Machine-learning estimates, not calculations

At the estimated HSE06 level, a Cl_C-F_Si pair in zinc-blende carborundum shows a binding energy (neutral defects, positive = bound) of 4.51 eV.

According to surrogate HSE06, a Cd_Hf-V_O pair in hafnium(IV) silicate (HfSiO₄) (I4₁/amd) has a binding energy (Cd_Hf (q = -2) + V_O (q = -2) → (Cd_Hf-V_O) (q = -4), positive = bound) of -0.71 eV.